# Predictions of a model fitted to DFT for materials that may not exist (not first-principles results)

Y3MnC3 [P4/nbm] by ML-r2SCAN -> B0 116 GPa